Estimates, from a fitted model

For each compound: ML-estimated band gap [electron volts]; ML-estimated formation enthalpy [eV/atom]; ML-estimated volume per atom [Å³/atom]; ML-estimated Debye temperature θ_D [K]; ML-estimated total thermal conductivity [W/(m K)]
Zn0.9Ga0.1O, 3.35 -1.8 12.04 431 15.4
AlAs0.1Sb0.9, 1.61 -0.29 28.2 302 19.6
TiSCl2O8, 3.89 -1.1 15.06 284 2.06
Mn5Sc2Sr3O16, 1.56 -2.7 11.00 554 2.53
Si4Ir0.12Bi1.88O11 (P21/c, No. 14), 3.83 -2.5 13.61 393 2.37
Tl4Ta2O11, 2.41 -1.7 12.98 306 3.59
Li2SrSiS4, 4.34 -1.6 20.3 349 2.25
Rb3Sb2Cl9, 2.80 -1.5 31.8 167 0.50
Si2.91Sn0.09Sb4S12, 2.01 -0.51 24.9 218 1.16
Cu0.5Sn0.1Ge0.9Pb1.75S4, 1.52 -0.49 23.6 205 0.59
rubidium phosphide (Rb3P), 0.87 -0.34 40.6 142 0.76
YFe0.05Cu0.95SeO, 2.29 -2.2 16.33 282 2.13
HfK2Sr2S5, 3.18 -2.0 26.8 267 1.66
Yb0.2Ca0.8Mg2Sb2, 0.94 -0.79 28.2 265 2.43
NaCo0.9Rh0.1O2, 1.56 -1.6 9.61 576 8.7
S3O5, 3.68 -1.1 18.06 205 3.50
ZnAg2GeTe4, 0.80 -0.21 29.6 177 0.97
Ba2Ho0.98Dy0.02RuO6, 1.38 -2.8 14.51 419 3.04
PbHg3(SCl2)2, 2.62 -0.70 25.8 135 0.365
HgCuOBr, 2.09 -0.55 20.6 139 1.09
C13B13H16S2 (P21/c, No. 14), 3.33 -0.25 9.64 443 7.2
ZnMg3KAs3, 1.51 -0.70 24.0 290 2.42
YAg3Se3, 1.11 -0.8 23.0 191 0.486
Ca0.94Eu0.06Zn2As2, 1.13 -0.75 21.2 303 3.01